# Surrogate-model predictions for real and hypothetical materials (not simulated directly)

Task: estimate the ML-r2SCAN+rVV10 result for non-crystalline (SnO$_2$)$_{0.65}$(MgO)$_{0.31}$(GeO$_2$)$_{0.04}$ (remark: a learned potential made the glass).
Answer: formation energy per atom (E$_{form}$) -2.04 eV/atom

Q: What does ML-DFT (r2SCAN) give for a neutral scandium-site vacancy in Rh$_2$AgSc (P4/nmm, No. 129) (Sc-rich conditions)?
A: The formation energy is 4.53 eV.

Task: estimate the ML-r2SCAN+rVV10 with HSE06 band edges result for MoO$_3$ (100) on a ScAlN$_2$ (110) [wurtzite (10-10)] substrate, lattice match 2.
Answer: VBM of MoO$_3$ relative to ScAlN$_2$ -2.15 eV

Q: What does ML-HSE06+SOC give for the GaAs$_{0.5625}$P$_{0.3125}$Sb$_{0.125}$/In$_{0.3125}$Al$_{0.6875}$As$_{0.3125}$P$_{0.6875}$ heterojunction (substrate: AlAs$_{0.875}$Sb$_{0.125}$(110)) (remark: this method failed a lab check)?
A: The CBM of In$_{0.3125}$Al$_{0.6875}$As$_{0.3125}$P$_{0.6875}$ relative to GaAs$_{0.5625}$P$_{0.3125}$Sb$_{0.125}$ is 0.21 eV.

Q: What does ML-r2SCAN+rVV10 with HSE06 band edges give for CaO (100) on a BP (110) substrate?
A: The VBM of CaO relative to BP is 0.15 eV.

Q: What does ML-PBEsol+U give for Ni$_2$CdO$_4$ (I4$_1$/a, No. 88)?
A: The electronic contribution to the dielectric constant is 9.6.

Q: What does ML-DFT (r2SCAN) give for Gd4Dy12S3O9 (I-43d)?
A: The intrinsic resistivity at 300 K is 149 uOhm cm.

Task: estimate the ML-r2SCAN+rVV10 result for Y$_3$Sb$_6$Te$_{15}$Mo$_9$Ru (P2$_1$, No. 4).
Answer: shear modulus μ 54 GPa

Q: What does ML-r2SCAN+rVV10 give for a dilute solid solution of manganese in antimony (R$\bar{3}$m, No. 166)?
A: The enthalpy of dissolution of the solute from its elemental form is 0.63 eV.

Q: What does ML-r2SCAN on a learned potential's paths give for yttrium diffusing interstitially in Y$_9$C$_{40}$ (P$\bar{3}$m1, No. 164) (path: the easiest)?
A: The diffusion energy barrier is 1.56 eV.

Q: What does ML-r2SCAN+rVV10 with HSE06 band edges give for a selenium-on-lanthanum antisite in LaAsSe (C2/m, No. 12) (under the most favorable growth conditions for the defect) (remark: further charges may be stable)?
A: The energy of defect formation with the Fermi level at the gap centre is 2.26 eV.

Q: What does ML-DFT (r2SCAN) give for a CrB/Ga$_2$AsSb (001) Schottky contact?
A: The specific interfacial energy is 2.02 J/m2.